Values estimated by a neural network for possibly hypothetical materials (not first-principles results):

Within ML-DFT (r2SCAN), Ir5 Sb1 Zr1 in #123 is found to have a CIE 1976 lightness of 78.4.

B2 C2 Cu1 Ni1 Y2 in #115 was studied in ML-DFT (r2SCAN), where its CIE 1976 lightness equals 72.8.

Within ML-DFT (r2SCAN), Ni1 S4 V2 in #227 is found to have a CIE 1976 lightness of 63.6.

Ge2 Sc3 in #127 was studied in ML-DFT (r2SCAN), where its CIE 1976 lightness equals 73.9.

Bi8 La4 Ni3 in #115 was studied in ML-r2SCAN+rVV10, where its CIE 1976 lightness equals 72.5.

Within ML-DFT (r2SCAN), As3 Au1 Pd4 Sr2 in #115 is found to have a CIE 1976 lightness of 74.9.

Ag1 Cu1 Ga1 in #46 was studied in ML-DFT (r2SCAN), where its CIE 1976 lightness equals 86.6.

Co1 Pd2 Pt1 in #99 was studied in ML-DFT (r2SCAN), where its CIE 1976 lightness equals 86.6.

Within ML-DFT (r2SCAN), TcPd7Si2 in I4/mmm is found to have a CIE 1976 lightness of 80.9.

AuSnGeAs in Pmmm was studied in ML-DFT (r2SCAN), where its CIE 1976 lightness equals 87.0.

Al6 Bi2 Cu15 Hg6 Yb3 in #71 was studied in ML-DFT (r2SCAN), where its CIE 1976 lightness equals 83.2.

Cu9 In2 Ti1 in #123 was studied in ML-DFT (r2SCAN), where its CIE 1976 lightness equals 83.3.

Y6SbAs2Se3 in C2/m was studied in ML-r2SCAN+rVV10, where its CIE 1976 lightness equals 52.8.

Within ML-DFT (r2SCAN), Zr2Pt4InAg3 in P-4m2 is found to have a CIE 1976 lightness of 76.0.

Sr2Ir3Sb4 in Fmmm was studied in ML-DFT (r2SCAN), where its CIE 1976 lightness equals 75.3.

Co11 Ga1 Ho1 Sc1 in #157 was studied in ML-DFT (r2SCAN), where its CIE 1976 lightness equals 81.8.

B1 Ir2 Y3 in #15 was studied in ML-DFT (r2SCAN), where its CIE 1976 lightness equals 74.6.

EuMgIn6Bi2P6 in Cmce was studied in ML-DFT (r2SCAN), where its CIE 1976 lightness equals 69.4.

Mg9 Ru3 Sn6 Y1 in #12 was studied in ML-DFT (r2SCAN), where its CIE 1976 lightness equals 76.4.

Within ML-DFT (r2SCAN), Ba2 Ge4 Mg1 Nb3 in #6 is found to have a CIE 1976 lightness of 73.4.

Ca4 Cu12 In5 La12 Zn5 in #35 was studied in ML-DFT (r2SCAN), where its CIE 1976 lightness equals 80.6.

Within ML-DFT (r2SCAN), C1 La1 Nb1 Si6 Y1 in #160 is found to have a CIE 1976 lightness of 77.0.

Within ML-DFT (r2SCAN), Al12 Ca1 Sc4 in #204 is found to have a CIE 1976 lightness of 82.2.

Within ML-DFT (r2SCAN), Dy3ZnC in Pm-3m is found to have a CIE 1976 lightness of 72.6.

Ag1 Ba6 Co1 in #12 was studied in ML-r2SCAN+rVV10, where its CIE 1976 lightness equals 77.5.

Ba3Au8 in C2/m was studied in ML-DFT (r2SCAN), where its CIE 1976 lightness equals 73.2.

Within ML-DFT (r2SCAN), Ag1 As3 Ni4 Y2 in #115 is found to have a CIE 1976 lightness of 73.4.

La3Mg7Ag2 in R-3m was studied in ML-DFT (r2SCAN), where its CIE 1976 lightness equals 84.1.

Within ML-DFT (r2SCAN), Ge1 In1 Pd1 in #216 is found to have a CIE 1976 lightness of 82.5.

Within ML-DFT (r2SCAN), Ca2Ba4Ga3Mg in P-4m2 is found to have a CIE 1976 lightness of 78.4.

Within ML-DFT (r2SCAN), Ag2 Li1 Te3 in #1 is found to have a CIE 1976 lightness of 60.6.

LaAu2InSi in P4/nmm was studied in ML-DFT (r2SCAN), where its CIE 1976 lightness equals 76.8.